ML estimates (not simulated directly):

* SrLaAlGeS₆ (F4̄3m): ML-hybrid DFT (HSE06) predicted energy gap 0.8 eV
* MgW₂S₇ (P2₁): ML-hybrid DFT (HSE06) predicted energy gap 1.9 eV
* CuAl2CoSiAs5 (C2): ML-hybrid DFT (HSE06) predicted energy gap 0.0 eV
* BiSeS (Cmc2₁): ML-hybrid DFT (HSE06) predicted energy gap 1.2 eV